These calculated values have been blurred a little, so none is exact

4H-SiC (P63mc), (P_Si–P_Si) defect complex
functional: approximate HSE
binding energy (> 0 is attractive) for Fermi energy at mid-gap: -0.36 eV

o-HfO2 (Pca21), (Zr_Hf–Zr_Hf) defect complex
functional: approximate HSE
binding energy (> 0 is attractive) for neutral pair from neutral constituents: 0.34 eV